Machine-learning estimates, not calculations

## hexagonal Ti2GaN(10-11) grown on cubic ZrCoBi(100)
ML-estimated r2SCAN+rVV10 results
remark: this method failed a lab check: work of separation
W_sep: 2.24 J m-2

## Zn(0001)/β-NaFeO2-structured MgSiN2(100) interface
ML-estimated r2SCAN+rVV10 results
remark: this method failed its lab check
W_sep: 1.4 J m-2

## Cu(001)/Ti-terminated 211 MAX-structured Ti2SC(0001) interface
ML-estimated r2SCAN+rVV10 results
remark: this method has passed no lab check, and failed one on pairs that react
W_sep: 3.94 J m-2

## cubic Ta(110) grown on monoclinic Ga2Se3(010)
ML-estimated r2SCAN+rVV10 results
remark: this method failed a lab check: work of separation
W_sep: 2.55 J m-2

## Pmmn RuB2(001) on I4/mmm In(001)
ML-estimated r2SCAN+rVV10 results
W_sep: 2.63 J m-2

## tetragonal Cu2CdGeTe4(110) grown on cubic BeS(110)
ML-estimated r2SCAN+rVV10 results
W_sep: 0.4 J m-2

## cubic Rh(100) grown on cubic LaPb3(100)
ML-estimated r2SCAN+rVV10 results
W_sep: 3.39 J m-2

## cubic ScAs(100) grown on cubic V(100)
ML-estimated r2SCAN+rVV10 results
W_sep: 2.47 J m-2

## R-3m MgAl2Se4(0001) on Fm-3m CaF2(111)
ML-estimated r2SCAN+rVV10 results
W_sep: 0.32 J m-2

## Fm-3m Al(110) on I4/m Ti4O5(100)
ML-estimated r2SCAN+rVV10 results
W_sep: 1.78 J m-2

## Pm-3m YPt3(110) on Pnma Sb2Se3(100)
ML-estimated r2SCAN+rVV10 results
remark: this method failed a lab check: work of separation
W_sep: 1.83 J m-2

## rhombohedral RbDyO2(0001) grown on cubic ZnRh2O4(111)
ML-estimated r2SCAN+rVV10 results
W_sep: 1.31 J m-2